These calculated values have been blurred a little, so none is exact.

Turning to the ScPd–CdS(0001) interface (remark: this method failed its lab check), the approximate r²SCAN with HSE06 band edges electron barrier height amounts to about -0.67 eV.
Here the CBM of WSTe relative to PdSe2 for 1L-WSTe/1L-PdSe2 is given by approximate r²SCAN+rVV10 with HSE06 band edges as about 0.13 eV.
We report the approximate r2SCAN E_m (3D) for interstitial Si (Si_{i}) diffusion in bixbyite In2O3 (q=+4) as about 2.46 eV.
[approximate r²SCAN+rVV10 with HSE06 band edges] The CBM of BaGeF6 relative to AlInP2 for BaGeF6(11-20) (R-3m) deposited on AlInP2(100) (P-4m2) [zincblende (110)] is 0.88 eV.
Note that the approximate HSE06 metastable transition level (5+/4+) below E_c for C on O's site next to Hf on Zr's site in monoclinic ZrO2 (P21/c) is about 3.56 eV.
